Machine-learning estimates, not calculations

| Formula | Theory | Remark | W$_{sep}$ [J/m²] |
|---|---|---|---|
| film of cubic CoSi$_2$ (111) on rhombohedral Bi$_3$Se$_4$ (0001) | ML-r²SCAN+rVV10 | - | 1.18 |
| film of cubic BAs (111)A on hexagonal CaIn$_2$P$_2$ (0001) | ML-r²SCAN+rVV10 | - | 1.4 |
| film of cubic CsBr (110) on rhombohedral ZnTiO$_3$ (10$\bar{1}$4) | ML-r²SCAN+rVV10 | - | 0.49 |
| film of hexagonal Pt$_2$Ge (11$\bar{2}$1) on antiperovskite Ti$_3$InN (111) | ML-r²SCAN+rVV10 | - | 4.17 |
| film of C40 NbGe$_2$ (0001) on cubic C (111) | ML-r²SCAN+rVV10 | this method failed a lab check: work of separation | 5.14 |
| film of α2-Ti$_3$Al (0001) on bcc Li (111) | ML-r²SCAN+rVV10 | - | 1.95 |
| P63/mmc ScTe(10-13) on Fm-3m Li2S(111) | ML-r²SCAN+rVV10 | this method failed a lab check: work of separation | 0.65 |
| film of MAX-phase Ti$_2$AlN (0001) on L12 NbRh$_3$ (100) | ML-r²SCAN+rVV10 | - | 5.73 |
| film of trigonal PtSe$_2$ (0001) on cubic ThN (111) | ML-r²SCAN+rVV10 | - | 2.9 |
| film of C15 YRh$_2$ (100) on trigonal MgI$_2$ (0001) | ML-r²SCAN+rVV10 | this method failed a lab check: work of separation | 0.55 |
| film of C15 NdMg$_2$ (110) on orthorhombic Ta$_3$N$_5$ (001) | ML-r²SCAN+rVV10 | this method failed a lab check: work of separation | 2.57 |
| P63/mmc Ru(10-11) on I41/amd GdVO4(110) | ML-r²SCAN+rVV10 | this method failed a lab check: work of separation | 1.55 |
| P4/mmm CoPt(100) on R-3 CaPtF6(01-12) | ML-r²SCAN+rVV10 | this method failed a lab check: work of separation | 1.48 |
| film of cubic FeCo (110) on cubic LaRu$_2$ (110) | ML-r²SCAN+rVV10 | - | 3.76 |
| Nb(110) on BN(110) (zinc blende structure) | ML-r²SCAN+rVV10 | this method failed its lab check | 2.74 |
| Nb (110)/YB$_6$ (111) stack | ML-r²SCAN+rVV10 | this method has passed no lab check, and failed one on pairs that react | 3.77 |